Estimates, from a fitted model

ML-estimated energy gap [eV]:
SrAl3HN4 is 4.00
Cu2SbH4CSe3N is 1.58
Ba3InO4Br (I4/mcm) is 3.73
Ca2InGaO5 is 4.04
LaTlGeTe4 is 0.87
BaCsPS4 is 3.96
Ho3Ni0.5Ge0.08Si0.92S7 (P63) is 2.04
Ge0.04TePb0.96 is 0.30
Cs2Cd0.1Hg5.9S7 is 1.62
LiPrSe2 (R-3m) is 2.39
GeP2H16C6F0.25I1.75 is 3.68
Mn2Sn0.75Si0.25O5 (Pnma, no. 62) is 1.91
CsErCdSe3 is 2.53
K2CdSe1.92S0.08O6 is 4.82
Rb0.99Cs0.01Br is 7.07
SmCuTeSe is 1.05
Ho2WO6 is 3.87
ClH3Sr2 is 3.22
CsYHgS3 is 3.17
Li2In2GeTe6 is 1.21
Ba0.8Cu0.2SiH2O4 (R-3, no. 148) is 3.66
FeGa2.67Al0.33 is 0.40
Rb4BiP3Se7 is 1.54
Bi2S2.68Se0.32 is 0.96